Task: estimate the ML-r2SCAN+rVV10 with HSE06 band edges result for monolayer PdSe2 on Td-WTe2 (remark: this method failed a lab check).
Answer: n-type barrier height 1.09 eV

Q: What does ML-r2SCAN+rVV10 with HSE06 band edges give for the W(110)/single-layer ZrS$_3$ junction (remark: this method failed a lab check)?
A: The n-type barrier height is -0.04 eV.